Machine-learning estimates, not calculations

## TiSi2 (001) [Fddd]/PbS (111) [Fm-3m] junction
estimated r2SCAN+rVV10 results
remark: this method failed a lab check: work of separation
work of separation: 0.89 J m⁻²

## Pm-3m HoMg(100) on I4/mmm Dy2O2Te(102)
estimated r2SCAN+rVV10 results
remark: this method failed a lab check: work of separation
work of separation: 1.84 J m⁻²

## I4/mcm Mo5Si3(110) on Fd-3m LaRh2(111)
estimated r2SCAN+rVV10 results
work of separation: 3.4 J m⁻²

## P21/c MoO2(010) on C2/c SrGa4O7(100)
estimated r2SCAN+rVV10 results
remark: this method failed a lab check: work of separation
work of separation: 1.54 J m⁻²

## PdGe (011) [Pnma]/BaAg2 (011) [Imma] junction
estimated r2SCAN+rVV10 results
work of separation: 1.75 J m⁻²

## Zn (0001) [P63/mmc]/VTc (100) [Pm-3m] junction
estimated r2SCAN+rVV10 results
work of separation: 3.54 J m⁻²

## Cu3Al (100) [Pmmn]/Ti5Al2C3 (0001) [R-3m] junction
estimated r2SCAN+rVV10 results
work of separation: 4.03 J m⁻²

## Zn (0001)/WSi-ended W5Si3 (110)
estimated r2SCAN+rVV10 results
remark: this method has passed no lab check, and failed one on pairs that react
work of separation: 3.1 J m⁻²

## K (111) [Im-3m]/Co (100) [Fm-3m] junction
estimated r2SCAN+rVV10 results
work of separation: 1.11 J m⁻²

## Fm-3m YB12(111) on Pm-3m PrCd(100)
estimated r2SCAN+rVV10 results
work of separation: 3.66 J m⁻²

## Pm-3m TbHg(100) on Fm-3m LaSe(100)
estimated r2SCAN+rVV10 results
work of separation: 1.33 J m⁻²

## CuAl2 (101) [I4/mcm]/AgInTe2 (110) [I-42d] junction
estimated r2SCAN+rVV10 results
remark: this method failed a lab check: work of separation
work of separation: 1.02 J m⁻²

## TiAl3 (101) [I4/mmm]/CuMnAs (100) [P4/nmm] junction
estimated r2SCAN+rVV10 results
work of separation: 2.79 J m⁻²

## Pt2Si (100) [I4/mmm]/MgSiAs2 (101) [I-42d] junction
estimated r2SCAN+rVV10 results
remark: this method failed a lab check: work of separation
work of separation: 1.86 J m⁻²

## Pbam Y4C5(010) on P63/mmc Ru(10-10)
estimated r2SCAN+rVV10 results
work of separation: 3.93 J m⁻²

## MgCu2 (100) [Fd-3m]/Ni (111) [Fm-3m] junction
estimated r2SCAN+rVV10 results
work of separation: 3.11 J m⁻²